{"formula": "ordered Ba0.5Sr0.5AgTeF", "sg": "P4mm, #99", "case": "Pd substitutional on Ag", "xc": "ML-r2SCAN with HSE06 band edges", "remark": "further charges may be stable", "transition level above valence band (+1/0) [eV]": 0.47}
{"formula": "AlTl on top of ZrO2", "xc": "ML-r²SCAN", "remark": "a learned potential made the glass", "unrelaxed work of separation [J/m²]": 1.26}
{"formula": "Pb5Si2O12", "sg": "C2/m, #12", "case": "Si_Pb–Pb_Si double antisite, charge: 0", "xc": "ML-r²SCAN", "energy to exchange two nearby atoms [eV]": 2.91}
{"formula": "LaCdNO", "sg": "R-3m", "xc": "ML-r²SCAN", "hole mass [m_e]": 1.54}